Surrogate-model predictions

| Compound | Theory | Remark | Result |
|---|---|---|---|
| I-42d CdSiAs2(110) on I-42d MgGeP2(110) | ML-r2SCAN+rVV10 | - | work of interfacial separation 1.6 J/m^2 |
| Fm-3m NaBr(100) on C2/m Ga4GeO8(20-1) | ML-r2SCAN+rVV10 | - | work of interfacial separation 0.3 J/m^2 |
| C2 Ni5Ge3(100) on F-43m InAs(110) | ML-r2SCAN+rVV10 | this method failed a lab check: work of separation | work of interfacial separation 1.9 J/m^2 |
| wurtzite-structured ZnO(10−10) with an Al3Sc(111) overlayer | ML-r2SCAN+rVV10 | this method failed a lab check: a work of adhesion's change between two substrates | work of separation (WoS) 2 J/m^2 |
| ScB12(111) [Fm-3m] deposited on TiGa3(001) [I4/mmm] | ML-r2SCAN+rVV10 | - | work of interfacial separation 4.7 J/m^2 |
| Cmcm CaAg(010) on P63/mmc PdTe(10-11) | ML-r2SCAN+rVV10 | - | work of interfacial separation 1.8 J/m^2 |
| YCo5(0001) [P6/mmm] deposited on Ni3Ge(100) [Pm-3m] | ML-r2SCAN+rVV10 | - | work of interfacial separation 4.5 J/m^2 |
| RuAl(100) [Pm-3m] deposited on Ga(111) [Cmce] | ML-r2SCAN+rVV10 | - | work of interfacial separation 5.3 J/m^2 |
| PrPt2(100) [Fd-3m] deposited on ZrOS(100) [P2_13] | ML-r2SCAN+rVV10 | this method failed a lab check: work of separation | work of interfacial separation 3.1 J/m^2 |
| Nb5Te4(100) [I4/m] deposited on TbAs(100) [Fm-3m] | ML-r2SCAN+rVV10 | - | work of interfacial separation 0.4 J/m^2 |
| Nb5Ge3(110) [I4/mcm] deposited on Ta5Si3(110) [I4/mcm] | ML-r2SCAN+rVV10 | - | work of interfacial separation 5.8 J/m^2 |
| Ti3Al(0001) [P6_3/mmc] deposited on MgTe2(100) [Pa-3] | ML-r2SCAN+rVV10 | this method failed a lab check: work of separation | work of interfacial separation 2.2 J/m^2 |
| TiRu(110) [Pm-3m] deposited on InOF(101) [Fddd] | ML-r2SCAN+rVV10 | this method failed a lab check: work of separation | work of interfacial separation 2.8 J/m^2 |
| MnP-structured PtSi(210) with a TiAl(101) overlayer | ML-r2SCAN+rVV10 | this method has passed no lab check, and failed one on pairs that react | work of separation (WoS) 3.1 J/m^2 |
| YPd3(111) [Pm-3m] deposited on NdGa2(0001) [P6/mmm] | ML-r2SCAN+rVV10 | - | work of interfacial separation 2.9 J/m^2 |
| NbAu2(10-11) [P6/mmm] deposited on SrF2(111) [Fm-3m] | ML-r2SCAN+rVV10 | this method failed a lab check: work of separation | work of interfacial separation 0.7 J/m^2 |
| HoTl(100) [Pm-3m] deposited on NbAs(103) [I4_1md] | ML-r2SCAN+rVV10 | - | work of interfacial separation 2.8 J/m^2 |
| LaMg3(111) [Fm-3m] deposited on MnIr(101) [P4/mmm] | ML-r2SCAN+rVV10 | - | work of interfacial separation 2.9 J/m^2 |
| AuSn(0001) [P6_3/mmc] deposited on Zr3Al3C5(0001) [P6_3/mmc] | ML-r2SCAN+rVV10 | - | work of interfacial separation 2.2 J/m^2 |
| ZnIn2Te4(001) [I-4] deposited on InGaAs2(100) [P-4m2] [zincblende (110)] | ML-r2SCAN+rVV10 | - | work of interfacial separation 0.6 J/m^2 |
| anti-CdI2-structured Nb2C(01−12) with a W(110) overlayer | ML-r2SCAN+rVV10 | this method has passed no lab check, and failed one on pairs that react | work of separation (WoS) 4.2 J/m^2 |
| ZrNi3(0001) [P6_3/mmc] deposited on LaMg2(100) [Fd-3m] | ML-r2SCAN+rVV10 | - | work of interfacial separation 2.7 J/m^2 |
| SrPd5(10-10) [P6/mmm] deposited on LaSn3(111) [Pm-3m] | ML-r2SCAN+rVV10 | - | work of interfacial separation 3.1 J/m^2 |
| Fm-3m TiC(100) on Fm-3m HoTe(100) | ML-r2SCAN+rVV10 | - | work of interfacial separation 1.4 J/m^2 |